Machine-learning estimates, not calculations

- Fd-3m LaRh2 (111)/P42/nmc Nb4O5 (100) interface: ML-r2SCAN+rVV10 work of separation 2.79 J/m²
- Os (0001)/TiC (110): ML-r2SCAN+rVV10 (remark: this method has passed no lab check, and failed one on pairs that react) work of separation 5.41 J/m²
- Pm-3m ZrRu(110) on R-3m KLaTe2(10-11): ML-r2SCAN+rVV10 (remark: this method failed a lab check: work of separation) work of separation 1.18 J/m²
- C2/m AlNbO4 (001)/R-3m RbNdO2 (0001) interface: ML-r2SCAN+rVV10 work of separation 0.48 J/m²
- Fm-3m Pd(100) on Pnma BaCu2S2(101): ML-r2SCAN+rVV10 (remark: this method failed a lab check: work of separation) work of separation 2.08 J/m²
- Pnnm FeP2 (101)/F-43m BP (100) interface: ML-r2SCAN+rVV10 work of separation 2.63 J/m²
- F-43m CdTe(110) on Pm-3m K3OI(110): ML-r2SCAN+rVV10 work of separation 0.24 J/m²
- I4/mcm Ta2B (101)/Ibam Ti6Ge5 (011) interface: ML-r2SCAN+rVV10 work of separation 4.34 J/m²
- R-3m RbLuS2 (10-11)/Pnma Li3PO4 (100) interface: ML-r2SCAN+rVV10 work of separation 0.33 J/m²
- Sr (111)/SrMoO4 (001): ML-r2SCAN+rVV10 (remark: this method failed a lab check: a work of adhesion's change between two substrates) work of separation 0.9 J/m²
- P63mc ZnO (10-10)/R-3m NaRhO2 (0001) interface: ML-r2SCAN+rVV10 work of separation 1.28 J/m²
- P-3m1 Zr5Te6(10-11) on I4/mcm TlInTe2(110): ML-r2SCAN+rVV10 (remark: this method failed a lab check: work of separation) work of separation 0.81 J/m²
- Pnma LaLuO3 (100)/Fm-3m Na2S (110) interface: ML-r2SCAN+rVV10 work of separation 0.89 J/m²
- Pm-3m TiRu (111)/Pa-3 PdAs2 (111) interface: ML-r2SCAN+rVV10 work of separation 4.33 J/m²
- I4/mmm In (110)/I41/amd Zr9S2 (001) interface: ML-r2SCAN+rVV10 work of separation 2.76 J/m²
- Pm-3m RuAl (110)/R-3 CrBr3 (0001) interface: ML-r2SCAN+rVV10 (remark: this method failed a lab check: work of separation) work of separation 0.45 J/m²
- F-43m ScNiSb (110)/I-42d CdSnP2 (110) interface: ML-r2SCAN+rVV10 work of separation 2.16 J/m²
- Cmcm TaB(010) on R-3c Ga2O3(01-12): ML-r2SCAN+rVV10 (remark: this method failed a lab check: work of separation) work of separation 3.22 J/m²
- Pd (111)/W2B (101): ML-r2SCAN+rVV10 (remark: this method has passed no lab check, and failed one on pairs that react) work of separation 4.8 J/m²
- Fm-3m Cu (111)/P6/mmm MgB2 (10-11) interface: ML-r2SCAN+rVV10 work of separation 2.93 J/m²
- Pm-3m NdZn (100)/P63/mcm Zr5Al3C (10-10) interface: ML-r2SCAN+rVV10 work of separation 2.62 J/m²
- P63/mcm Nb5N6 (10-12)/P-31m PbSb2O6 (10-11) interface: ML-r2SCAN+rVV10 (remark: this method failed a lab check: work of separation) work of separation 2.59 J/m²
- Pnnm NiSb2 (010)/Immm CsO (011) interface: ML-r2SCAN+rVV10 (remark: this method failed a lab check: work of separation) work of separation 0.44 J/m²
- P42/mnm RuO2(101) on Pmc21 InGaN2(100) [wurtzite (11-20)]: ML-r2SCAN+rVV10 (remark: this method failed a lab check: work of separation) work of separation 1.81 J/m²
- Pm-3m TbHg (111)/P63/mmc AuSn (0001) interface: ML-r2SCAN+rVV10 work of separation 3.01 J/m²
- Pm-3m LaPd3(111) on Pnma Nb2C(100): ML-r2SCAN+rVV10 work of separation 3.3 J/m²
- Fd-3m Fe3O4 (111)/Pn-3m Cu2O (111) interface: ML-r2SCAN+rVV10 (remark: this method failed a lab check: work of separation) work of separation 1.87 J/m²
- Pnna BiTaO4 (010)/Pna21 CdP2 (100) interface: ML-r2SCAN+rVV10 work of separation 0.77 J/m²
- I41/amd Sn(110) on P-3m1 SrMg2Bi2(0001): ML-r2SCAN+rVV10 (remark: this method failed a lab check: work of separation) work of separation 0.73 J/m²
- Pt3Sn(111) on Al-ended Ti3AlC2(0001) (312 MAX structure): ML-r2SCAN+rVV10 (remark: this method has passed no lab check, and failed one on pairs that react) work of separation 3.75 J/m²
- P63/mmc WSe2 (0001)/P-3m1 BaMg2As2 (0001) interface: ML-r2SCAN+rVV10 work of separation 0.41 J/m²
- P6/mmm MgB2 (10-10)/Pm-3m SrTl (110) interface: ML-r2SCAN+rVV10 work of separation 1.91 J/m²